formula	theory	predicted energy gap of the second layer [eV]
interface of Ga0.875Al0.125N with In0.1875Al0.6875Ga0.125N, pseudomorphic on AlN(0001)	ML-HSE06 with spin–orbit coupling	3.64